Surrogate-model predictions

β-Si<sub>3</sub>N<sub>4</sub>, Hf<sub>Si</sub>–Sc<sub>Si</sub> center / ML-estimated hybrid DFT (HSE06) / binding energy (positive if they attract) (Hf_Si(0) + Sc_Si(0) → Hf_Si–Sc_Si(0)) 0.16 eV
monoclinic ZrO<sub>2</sub>, In<sub>Zr</sub>–N<sub>O</sub> center / surrogate hybrid DFT (HSE06) (remark: shallow levels aren't counted) / transition level above valence band (+3/+2) 1.76 eV
InP, Se<sub>P</sub>–Be<sub>i</sub> center / ML-estimated hybrid DFT (HSE06) / binding energy (positive if they attract) (Se_P(+1) + Be_i(+2) → Se_P–Be_i(+3)) -0.86 eV
β-Ga2O3 (C2/m), As on O's site next to interstitial Na / ML-predicted hybrid DFT (HSE06) / binding energy (positive if they attract) (As_O(+3) + Na_i(+1) → As_O–Na_i(+4)) -0.8 eV